Task: estimate the ML-r2SCAN+rVV10 result for the L21 Co2MnAl (100)/cubic Rb2SnCl6 (100) interface (remark: this method failed a lab check).
Answer: ideal work of separation 0.4 J m-2

Q: What does ML-r2SCAN+rVV10 give for the hexagonal AlN (11-20)/cubic ZrO2 (110) interface (remark: this method failed a lab check)?
A: The ideal work of separation is 2.0 J m-2.